Surrogate-model predictions

Q: What does ML-HSE06 give for N at an interstitial site with Lu on the Hf sublattice as its nearest neighbour in Hf0.5Zr0.5O2 in hafnia's polar orthorhombic form, with Hf and Zr in alternate (001) planes?
A: The charge-conserving binding energy for Lu_Hf(0) + N_i(+3) → Lu_Hf–N_i(+3) is 0.88 eV.

Q: What does ML-estimated HSE06 give for Al substituting for Hf in the first coordination shell of one Na atom in place of a host Hf atom in polar orthorhombic HfO2?
A: The Fermi-level-dependent binding energy at mid-gap is -0.08 eV.

Task: estimate the ML-estimated HSE06 result for Sc on the Si sublattice and the Te_Si substitutional defect side by side in 4H-SiC.
Answer: binding energy (positive if they attract) (Sc_Si(-1) + Te_Si(+2) → Sc_Si–Te_Si(+1)) 0.9 eV

Q: What does ML-predicted HSE06 give for an iron interstitial beside gallium substituting for nitrogen in wurtzite GaN [P63mc]?
A: The binding energy with the Fermi level at the conduction band's bottom is 1.34 eV.

Task: estimate the surrogate HSE06 result for the V_O-Be_i complex in theta-Al2O3.
Answer: charge-neutral pair binding energy 0.63 eV

Q: What does ML-estimated HSE06 give for Mo on Al's site next to Na on Al's site in wurtzite AlN?
A: The neutral binding energy is 4.72 eV.